Surrogate-model predictions

ML-predicted r2SCAN+rVV10 predicts that Zr5Ge3(0001) [P63/mcm]/niobium gallium carbide (0001) [P63/mmc] has a W_sep of 4.1 J m⁻².
ML-predicted r2SCAN+rVV10 gives NbIr3(100) [Pm-3m]/manganese arsenide (10-10) [P63/mmc] a W_sep of 3.3 J m⁻².
ML-predicted r2SCAN+rVV10 gives Fd-3m ZnGa2O4(110) on F-43m LiAlSi(110) a W_sep of 2 J m⁻².
ML-predicted r2SCAN+rVV10 predicts that hafnium monosilicide (001) [Pnma]/thallium indium disulfide (0001) [P63/mmc] (remark: this method failed a lab check: work of separation) has a W_sep of 1.2 J m⁻².
ML-predicted r2SCAN+rVV10 gives Pd3Sn(100) [Pm-3m]/vanadium phosphide (10-10) [P63/mmc] a W_sep of 3.3 J m⁻².
ML-predicted r2SCAN+rVV10 gives Fddd TiSi2(010) on I-42d CdGeAs2(110) (remark: this method failed a lab check: work of separation) a W_sep of 1.6 J m⁻².
ML-predicted r2SCAN+rVV10 predicts that molybdenum phosphide (0001) [P-6m2]/MnGa(001) [P4/mmm] has a W_sep of 4.5 J m⁻².
ML-predicted r2SCAN+rVV10 predicts that CsAgO(110) [I4/m]/magnesium niobate (100) [Pbcn] has a W_sep of 1.3 J m⁻².
ML-predicted r2SCAN+rVV10 predicts that Pnnm CrB4(001) on I41/amd Mo2N(101) has a W_sep of 5.7 J m⁻².
ML-predicted r2SCAN+rVV10 predicts that terbium(10-11) [P63/mmc]/beryllium(0001) [P63/mmc] has a W_sep of 2.6 J m⁻².
ML-predicted r2SCAN+rVV10 gives the sodium(110)/W-terminated CuAl2-type ditungsten boride (001) interface (remark: this method has passed no lab check, and failed one on pairs that react) a W_sep of 1.6 J m⁻².
ML-predicted r2SCAN+rVV10 predicts that trinickel diselenide (10-11) [R32]/VFeSb(100) [F-43m] (remark: this method failed a lab check: work of separation) has a W_sep of 2.3 J m⁻².
ML-predicted r2SCAN+rVV10 gives NdCd(100) [Pm-3m]/gallium oxide (100) [C2/m] (remark: this method failed a lab check: work of separation) a W_sep of 1.8 J m⁻².
ML-predicted r2SCAN+rVV10 predicts that HfIr3(111) [Pm-3m]/cesium hexafluorogermanate (111) [Fm-3m] (remark: this method failed a lab check: work of separation) has a W_sep of 0.5 J m⁻².
ML-predicted r2SCAN+rVV10 predicts that Co2FeAl(100) [Fm-3m]/lead fluoride (110) [Fm-3m] (remark: this method failed a lab check: work of separation) has a W_sep of 1.3 J m⁻².
ML-predicted r2SCAN+rVV10 predicts that Pm-3m LaSn3(111) on P63/mmc Cd(10-11) has a W_sep of 1.3 J m⁻².
ML-predicted r2SCAN+rVV10 predicts that Fm-3m PtIn2(111) on P63/mcm Hf5Si3(0001) has a W_sep of 3.5 J m⁻².
ML-predicted r2SCAN+rVV10 gives Pm-3m ThRh3(111) on I41/amd Mo2N(001) a W_sep of 3.4 J m⁻².
ML-predicted r2SCAN+rVV10 gives Fm-3m PtIn2(110) on P21/m V2O5(001) (remark: this method failed a lab check: work of separation) a W_sep of 1.1 J m⁻².
ML-predicted r2SCAN+rVV10 gives erbium(0001) [P63/mmc]/aluminum phosphate (0001) [P3121] (remark: this method failed a lab check: work of separation) a W_sep of 2.6 J m⁻².
ML-predicted r2SCAN+rVV10 gives FeCo(110) [Pm-3m]/beryllium sulfide (110) [F-43m] (remark: this method failed a lab check: work of separation) a W_sep of 1.5 J m⁻².
ML-predicted r2SCAN+rVV10 predicts that the platinum(001)/FeSi-type rhodium silicide (001) interface (remark: this method has passed no lab check, and failed one on pairs that react) has a W_sep of 3.7 J m⁻².
ML-predicted r2SCAN+rVV10 predicts that Pmmn RuB2(110) on P63/mmc Zr2InN(0001) has a W_sep of 5.3 J m⁻².
ML-predicted r2SCAN+rVV10 predicts that C2/m CoGe(100) on Pbcm TlF(100) (remark: this method failed a lab check: work of separation) has a W_sep of 0.6 J m⁻².